tetragonal Nb5Te4(110) with a hexagonal Mg(0001) overlayer was studied in ML-r2SCAN+rVV10, where its work function difference (Mg minus Nb5Te4) equals 0.0 eV. Ra2AcVO6 (R-3) was studied in ML-r2SCAN+SOC, where its CB spin splitting equals 0 meV. MgIrPdGa (No. 25) was studied in ML-DFT-r2SCAN, where its volume-normalized absorption cross section of a small nanosphere in water (400–700 nm) equals 20 μm²/μm³. Within ML-DFT-r2SCAN, Y4Pd3Cu (No. 25) is found to have a 633 nm reflectance of 54 %. Mg3Si2Sn2H2O10 (No. 37) was studied in ML-DFT-r2SCAN, where its TD derived from the average phonon frequency equals 1034 K. Zr2Ru5CuP2 (No. 127) was studied in ML-DFT-r2SCAN, where its RMS Fermi velocity equals 2.9 ×10⁵ m/s. Within ML-r2SCAN shifted to the HSE06 gap, KRaRhO3 (No. 12) is found to have an α at 589 nm (direct transitions only) of 0 per μm. The (010) face of HgZn2S3 (No. 9) (from the bulk band edges) was studied in ML-DFT-HSE06, where its EA equals 4.4 eV.